Estimates, from a fitted model

Columns: ML-estimated formation enthalpy [eV per atom]; ML-estimated highest Raman-active frequency [cm⁻¹]; ML-estimated room-temperature thermal conductivity [W/(m K)]; ML-estimated melting point [K]
TlClO: -0.9 560 2.13 890
OsBi$_{2}$: 0.20 170 2.81 1200
Ca$_{3}$Ga$_{4}$P$_{6}$: -0.9 370 4.14 1500
F$_{5}$Sb (space group C2/m): -2.3 740 2.58 380
HNdO$_{2}$ (space group P4$_{1}$2$_{1}$2): -2.8 2300 2.54 1500
Bi2S0.49Se2.51: -0.30 210 0.92 980
SHg2: -0.14 290 0.85 650
SrIBr: -2.2 150 0.74 940
Fe3ErAsP2: -0.76 420 3.28 1500
Ca2OF2: -3.9 390 7.4 2000
Lu$_{3}$(SiRu$_{3}$)$_{2}$: -0.60 400 11.2 2000
HoLi$_{3}$SiF$_{10}$: -3.7 690 2.30 910
BaIF$_{7}$: -2.5 600 0.74 640
La$_{4}$SeBr$_{10}$S$_{3}$: -1.9 360 0.64 920
Lu$_{2}$Mo$_{2}$O$_{7}$: -2.9 740 3.45 2000
Pr$_{2}$CBrN$_{3}$: -1.4 1800 3.11 1600